Surrogate-model predictions

{"compound": "zircon-type HfSiO4", "system": "V_{Hf}–Ag_{Hf} pair", "method": "ML-HSE06", "pair binding energy (positive if bound) for Ag_{Hf}′′′ + V_{Hf}′′′′ ⇌ (Ag_{Hf}-V_{Hf})′′′′′′′ [eV]": -2.36}
{"compound": "monoclinic ZrO2", "space_group": "P21/c, #14", "system": "Te_{O}–N_{O} pair", "method": "ML-estimated HSE06", "pair binding energy (positive if bound) for N_{O}′ + Te_{O}^× ⇌ (N_{O}-Te_{O})′ [eV]": 0.24}
{"compound": "2H-WS2", "space_group": "P63/mmc", "system": "Hf on W's site next to Ti on W's site", "method": "surrogate HSE06", "pair binding energy (positive if bound) for Hf_{W}′′ + Ti_{W}′ ⇌ (Hf_{W}-Ti_{W})′′′ [eV]": -0.87}
{"compound": "ordered Hf0.5Zr0.5O2", "space_group": "Pc, #7", "system": "Mn_{i}–Al_{Zr} pair, compositionally ordered alloy", "method": "ML-predicted HSE06", "pair binding energy (positive if bound) for Al_{Zr}′ + Mn_{i}^• ⇌ (Al_{Zr}-Mn_{i})^× [eV]": 0.98}
{"compound": "corundum (Al2O3)", "system": "vanadium interstitial paired with B substituting for Al", "method": "ML-HSE06", "pair binding energy (positive if bound) for B_{Al}′′ + vanadium_{i}′ ⇌ (B_{Al}-vanadium_{i})′′′ [eV]": 2.35}
{"compound": "alpha-quartz SiO2", "space_group": "P3221", "system": "C on Si's site next to Ga on O's site", "method": "ML-HSE06", "pair binding energy (positive if bound) for Fermi energy at the valence band edge [eV]": 2.66}
{"compound": "AlN (aluminum nitride)", "system": "Li_{Al}–Fe_{Al} pair", "method": "ML-predicted HSE06", "pair binding energy (positive if bound) for Fe_{Al}^× + Li_{Al}′ ⇌ (Fe_{Al}-Li_{Al})′ [eV]": 0.36}
{"compound": "CaF2", "space_group": "Fm-3m", "system": "B on Ca's site next to La on Ca's site", "method": "surrogate HSE06", "pair binding energy (positive if bound) for B_{Ca}′ + La_{Ca}^× ⇌ (B_{Ca}-La_{Ca})′ [eV]": 1.33}
{"compound": "zinc-blende Si0.5Ge0.5", "system": "Mn_{i}–V_{Si} pair, compositionally ordered alloy", "method": "estimated HSE06", "pair binding energy (positive if bound) for V_{Si}′′ + Mn_{i}^× ⇌ (V_{Si}-Mn_{i})′′ [eV]": 2.31}
{"compound": "monoclinic HfO2", "system": "Li_{i}–Nb_{Hf} pair", "method": "ML-HSE06", "pair binding energy (positive if bound) for Nb_{Hf}′ + Li_{i}′ ⇌ (Nb_{Hf}-Li_{i})′′ [eV]": 0.12}
{"compound": "A-type La2O3", "system": "N_{O}–Ga_{La} pair", "method": "ML-predicted HSE06", "pair binding energy (positive if bound) for Ga_{La}^× + N_{O}^••••• ⇌ (Ga_{La}-N_{O})^••••• [eV]": 1.68}
{"compound": "h-BN", "space_group": "P63/mmc", "system": "Al on B's site next to Hf on B's site", "method": "ML-HSE06", "pair binding energy (positive if bound) for Al_{B}^× + Hf_{B}^• ⇌ (Al_{B}-Hf_{B})^• [eV]": 0.26}
{"compound": "monoclinic Ga2O3", "system": "H_{i}–Cu_{Ga} pair", "method": "ML-predicted HSE06", "pair binding energy (positive if bound) for Cu_{Ga}^× + H_{i}^• ⇌ (Cu_{Ga}-H_{i})^• [eV]": 0.5}
{"compound": "GaN (gallium nitride)", "system": "Co_{i}–Si_{Ga} pair", "method": "ML-estimated HSE06", "pair binding energy (positive if bound) for Fermi energy at the valence band edge [eV]": -1.21}
{"compound": "bixbyite In2O3", "space_group": "Ia-3", "system": "Na on In's site next to interstitial O", "method": "surrogate HSE06", "pair binding energy (positive if bound) for Fermi energy at the conduction band edge [eV]": 0.26}
{"compound": "3C-SiC", "space_group": "F-43m", "system": "Al on C's site next to B on Si's site", "method": "surrogate HSE06", "pair binding energy (positive if bound) for neutral pair from neutral constituents [eV]": 2.74}
{"compound": "Si", "system": "F_{i}–Be_{i} pair", "method": "ML-HSE06", "pair binding energy (positive if bound) for Be_{i}^× + F_{i}′ ⇌ (Be_{i}-F_{i})′ [eV]": 0.75}
{"compound": "C", "space_group": "Fd-3m", "system": "F on C's site next to interstitial Co", "method": "estimated HSE06", "pair binding energy (positive if bound) for F_{C}′ + Co_{i}^× ⇌ (F_{C}-Co_{i})′ [eV]": 5.33}
{"compound": "InGaZnO4", "space_group": "P2/m", "system": "Na on Zn's site next to Zr on In's site, an ordered alloy", "method": "ML-predicted HSE06", "pair binding energy (positive if bound) for Na_{Zn}^× + Zr_{In}^• ⇌ (Na_{Zn}-Zr_{In})^• [eV]": 0.17}
{"compound": "zinc-blende InP", "space_group": "F-43m", "system": "Ga on P's site next to Se on P's site", "method": "surrogate HSE06", "pair binding energy (positive if bound) for neutral pair from neutral constituents [eV]": 0.92}
{"compound": "sinoite (Si2N2O)", "system": "H_{i}–Ca_{Si} pair", "method": "ML-HSE06", "pair binding energy (positive if bound) for Fermi energy at mid-gap [eV]": 2.98}
{"compound": "anatase TiO2", "system": "Cl_{i}–Mg_{Ti} pair", "method": "ML-HSE06", "pair binding energy (positive if bound) for neutral pair from neutral constituents [eV]": 2.13}
{"compound": "ZrSiO4", "space_group": "I41/amd", "system": "Be on Zr's site next to Ta on Si's site", "method": "surrogate HSE06", "pair binding energy (positive if bound) for Be_{Zr}′′ + Ta_{Si}^× ⇌ (Be_{Zr}-Ta_{Si})′′ [eV]": 0.89}
{"compound": "rutile GeO2", "system": "Cl_{i}–Be_{i} pair", "method": "ML-estimated HSE06", "pair binding energy (positive if bound) for Fermi energy at mid-gap [eV]": -0.25}
{"compound": "cubic CeO2", "system": "Cl_{i}–Lu_{Ce} pair", "method": "ML-HSE06", "pair binding energy (positive if bound) for neutral pair from neutral constituents [eV]": 2.55}
{"compound": "cubic Y2O3", "space_group": "Ia-3", "system": "C on O's site next to interstitial H", "method": "ML-HSE06", "pair binding energy (positive if bound) for neutral pair from neutral constituents [eV]": 3.69}
{"compound": "rhombohedral perovskite LaAlO3", "system": "Zn_{Al}–S_{O} pair", "method": "ML-HSE06", "pair binding energy (positive if bound) for S_{O}^•••• + Zn_{Al}′ ⇌ (S_{O}-Zn_{Al})^••• [eV]": 1.46}
{"compound": "GaAs (gallium arsenide)", "system": "Zn_{Ga}–C_{Ga} pair", "method": "estimated HSE06", "pair binding energy (positive if bound) for C_{Ga}^• + Zn_{Ga}′ ⇌ (C_{Ga}-Zn_{Ga})^× [eV]": 0.41}
{"compound": "zinc-blende GaP", "space_group": "F-43m", "system": "Al on Ga's site next to Sr on Ga's site", "method": "ML-HSE06", "pair binding energy (positive if bound) for Al_{Ga}^× + Sr_{Ga}′ ⇌ (Al_{Ga}-Sr_{Ga})′ [eV]": 0.07}
{"compound": "antiferrodistortive SrTiO3", "system": "H_{i}–C_{O} pair", "method": "ML-estimated HSE06", "pair binding energy (positive if bound) for neutral pair from neutral constituents [eV]": 1.21}
{"compound": "cubic Sc2O3", "system": "C_{O}–B_{Sc} pair", "method": "ML-predicted HSE06", "pair binding energy (positive if bound) for Fermi energy at mid-gap [eV]": 3.26}
{"compound": "Ge", "system": "Cu_{i}–Ga_{Ge} pair", "method": "ML-predicted HSE06", "pair binding energy (positive if bound) for neutral pair from neutral constituents [eV]": 1.16}